These calculated values have been blurred a little, so none is exact

We ran approximate r2SCAN on interstitial Mn atoms carrying total charge +3 in bixbyite In2O3 (unpaired electrons: 4) (remark: r2SCAN's barrier changed by +0.40 eV from the smaller supercell to the larger, so it may not be converged in the cell's size) and found that its hopping barrier for long-range diffusion (in all three dimensions) is 0.91 eV.
We ran approximate HSE06 on P atom at an interstitial site in charge state +1 in AlAs (zinc-blende) and found that its activation energy for migration (in all three dimensions) is 1.43 eV.
When interstitial S with charge 0 in GaP (zinc-blende) is calculated with approximate r2SCAN, the energy barrier for diffusion (excluding formation) (in all three dimensions) is 0.48 eV.
We ran approximate HSE06 on vacancy-mediated Sb diffusion in Si [Fd-3m] (diamond-cubic, on Si's site, paired with a vacancy of Si, charge -1) and found that its migration barrier (in all three dimensions) is 1.21 eV.